All values below are estimates from a machine-learned model of what the named method would give, not calculations or measurements. Some random noise has been added.

For N on Ge's site next to Si on Ge's site in diamond-cubic Ge (Fd-3m), the complex binding energy (energy cost of separating the pair) for neutral defects expected from estimated HSE06 hybrid DFT is 0.4 eV.
For the Si–C complex (Si_{Ge}–C_{Ge}) in germanium (Ge), the pairing energy (neutral defects, positive if bound) expected from estimated HSE06 hybrid DFT is about -0.2 eV.
The estimated HSE06 hybrid DFT functional places the Eb for neutral pair from neutral constituents (energy released on pairing) for an Al–Na defect pair (Al_Si–Na_i) in Si at about 2.0 eV.
Q: What is the estimated HSE06 hybrid DFT pairing energy (neutral defects, positive = bound) for the Zr$_{\mathrm{Ge}}$-Mg$_{\mathrm{Ge}}$ associate in Ge? A: 1.31 eV.
Entry for a barium–zinc defect pair (Ba_Si–Zn_i) in zinc-blende SiGe (F-43m, chemically ordered alloy): estimated HSE06 hybrid DFT binding energy (positive if they attract) (between neutral defects) = 3.09 eV.
Estimated HSE06 hybrid DFT puts the binding energy for neutral pair from neutral constituents (positive = bound) for a Te_Ge-Ga_Ge pair in Ge at 1.3 eV.
Evaluating the capture energy (drop in energy on adding one neutral interstitial to the neutral cluster) for an extra Ti atom between lattice sites held at a vacancy decorated with two S on adjacent substitutional sites in diamond-cubic Ge (Fd$\bar{3}$m) with estimated HSE06 hybrid DFT gives 2.81 eV.
For the incremental binding energy (separate cluster and interstitial minus the combined complex, all neutral) of a monovacancy with four P substituted in its first shell in diamond cubic Si (Fd-3m) with Zn at an interstitial site attached, estimated HSE06 hybrid DFT yields 4.4 eV.
In this work, the interstitial binding energy (relative to the existing neutral cluster and a distant neutral interstitial, positive if bound) for a single Nb interstitial bound to a monovacancy with one In substituted in its first shell in diamond-cubic Ge (Fd-3m) at the estimated HSE06 hybrid DFT level is 2.0 eV.
Estimated HSE06 hybrid DFT predicts the binding energy E_b (neutral pair from neutral constituents, positive means attraction) for the F-Na pair (F_i–Na_i) in germanium (Ge) to be 1.1 eV.
The table lists the estimated HSE06 hybrid DFT binding energy (positive if they attract) (between neutral defects) for P on Si's site next to Sc on Si's site in zinc-blende SiGe (F-43m, an ordered alloy) as about 1.2 eV.
Applied to a monovacancy next to interstitial Pd in Si, estimated HSE06 hybrid DFT gives the binding energy of the complex for neutral defects (positive = bound) as 3.4 eV.
For a nearest-neighbor Te(Ge)–Co(i) pair in diamond-cubic Ge (No. 227), estimated HSE06 hybrid DFT gives the association energy (neutral defects, > 0 is attractive) as about 1.0 eV.
We consider the defect in α-germanium made by adding the Cu_i defect to a cluster of one Te substituted next to a vacancy, for which the estimated HSE06 hybrid DFT neutral-interstitial binding energy is 3.05 eV.
The value we adopt for the estimated HSE06 hybrid DFT binding energy (positive if they attract) (between neutral defects) of a complex of copper on a lattice site and hafnium on a lattice site in α-Ge is 1.1 eV.
Next is the vacancy-centred TeV cluster in diamond-cubic Ge (Fd-3m) after capturing the S_i defect, where estimated HSE06 hybrid DFT puts the sequential binding energy (energy with which the preformed neutral cluster holds one further neutral interstitial) at 2.9 eV.
Property: E$_{bind}$ (> 0 is attractive) for neutral defects; system: a defect pair of Zr at an interstitial site and Au at an interstitial site in germanium (Ge); estimated HSE06 hybrid DFT value: 1.23 eV.
